Estimates, from a fitted model

ML-estimated high-frequency dielectric constant:
Al0.95In0.05N: 4.27
Si0.1Ge0.9S: 9.2
RbCl0.04Br0.96: 2.32
orthorhombic ScInS3 (Pnma, No. 62): 6.4
Rb2SnS2: 4.25